# Output of a DFT surrogate for materials that may not exist

ML-r²SCAN+rVV10 gives amorphous indium boron oxynitride (B/(In+B) = 0.43, N/(N+O) = 0.28) (remark: a learned potential made the glass) a formation energy of -1.7 eV/atom.
ML-r2SCAN meta-GGA gives RbTl(SH)2 [I4/m] an electronic permittivity by r2SCAN of 4.4.
ML-r2SCAN meta-GGA gives the (2-1-12) surface of Zr3Sc3Tl2CN [P31m] a surface energy of 1.7 J/m2.
ML-r²SCAN with HSE06 band edges gives LaRh3/InP(001) (remark: this method failed a lab check) an electron barrier of 0.2 eV.
ML-HSE06 + SOC predicts that the junction between GaAs1−xSbx (x = 0.3125) and AlAs1−xPx (x = 0.0625), (001) orientation, at the in-plane lattice constant of InP (remark: this method failed a lab check) has an electron barrier from the first layer into the second of 0.2 eV.
ML-r²SCAN+rVV10 predicts that Pd(001) bonded to B-terminated MoB2(0001) (rhombohedral MoB2 structure) (remark: this method failed a lab check) has a work of separation of 4.1 J/m².
ML-HSE06 + SOC gives the junction between InAs1−xPx (x = 0.0625) and In0.5625Al0.1875Ga0.25As, (001) orientation, at the in-plane lattice constant of MgTe (remark: this method failed a lab check) an electron barrier from the first layer into the second of 0.2 eV.
ML-r²SCAN+rVV10 gives a-Ga0.14P0.37Te0.49 (remark: a learned potential made the glass) a formation energy of 0.0 eV/atom.
an ML model of the study of a defect (r²SCAN, against HSE06's band edges) gives a hydrogen interstitial in orthorhombic CdHfO3 (cadmium hafnate) [Pnma, #62] (remark: further charges may be stable) a defect's formation energy in mid-gap, under the growth that favours it of 0.1 eV.
ML-r2SCAN meta-GGA predicts that the interface between crystalline Zr3Nb and a-Al2O3 (remark: a learned potential made the glass; this method failed a lab check) has an effective work function of 3.7 eV.
ML-r2SCAN meta-GGA gives the tetragonal MnFeAu2(111) surface [P4/mmm, #123] an adsorption energy of S by r2SCAN of -1.6 eV.
ML-r2SCAN meta-GGA gives Al and K on each other's sites in cubic K2HfAl [Fm-3m, #225] (charge: 0) an energy to exchange two nearby atoms of 1.3 eV.
ML-HSE06 hybrid DFT gives K3Mn2Br2Cl5 [I4/mmm] a predicted band gap of 5.3 eV.
ML-r2SCAN meta-GGA predicts that BaTi on amorphous ZrO2 (remark: a learned potential made the glass) has a unrelaxed work of separation of 3.1 J/m².
ML-r2SCAN meta-GGA gives a neutral nitrogen vacancy in trigonal LiTa3N4 [P-3m1, #164] (nitrogen chemical potential at its upper limit) a defect formation energy of 2.6 eV.
ML-DD-RSH-CAM gives a sulfur vacancy in monoclinic Bi2Ge3S6 [C2/m, #12] (remark: further charges may be stable) a transition level above valence band (+1/0) of 0.8 eV.